# Machine-learning estimates for real and hypothetical materials

ML-r2SCAN+U run on NaMn3(CrO4)2(OH)6 [R-3m] finished: κ_min = 1.59 W/(m·K)
ML-r²SCAN run on La2InAg4Ge3Pd6C3 [I-4m2, no. 119] (remark: probably metallic, and in good metals electrons carry most of the heat) finished: κ_min = 0.734 W/(m·K)
ML-r²SCAN run on scandium gold indium germanide (Sc3AuIn3Ge2) [P-62m, no. 189] (remark: probably metallic, and in good metals electrons carry most of the heat) finished: κ_min = 0.555 W/(m·K)
ML-r2SCAN+rVV10 run on ordered Sc3PSe1.5S0.5 [C2/m, no. 12] (remark: probably metallic, and in good metals electrons carry most of the heat) finished: κ_min = 1.08 W/(m·K)
ML-r²SCAN run on ordered Ta3NiTe1.5Se4.5 [P-6m2, no. 187] (remark: probably metallic, and in good metals electrons carry most of the heat) finished: κ_min = 0.558 W/(m·K)
ML-r²SCAN run on V-Ni-In compound VNi3In2 [P4/mmm, no. 123] (remark: probably metallic, and in good metals electrons carry most of the heat) finished: κ_min = 0.93 W/(m·K)
ML-r²SCAN run on yttrium lanthanum oxide (Y3LaO7) [C222_1, no. 20] finished: κ_min = 1.28 W/(m·K)
ML-r²SCAN run on magnesium aluminum chromium telluride (Mg2AlCr3Te8) [R-3m, no. 166] finished: κ_min = 0.493 W/(m·K)